Machine-learning estimates, not calculations

At the ML-estimated HSE level, Na on B's site next to Zr on B's site in BN (space group F-43m) shows an association energy (isolated defects minus complex) for n-type limit, EF = Ec of 0.34 eV.

At the ML-predicted HSE level, S on N's site next to interstitial Li in wurtzite GaN (space group P63mc) shows an association energy (isolated defects minus complex) for EF = Ev + Eg/2 of -0.42 eV.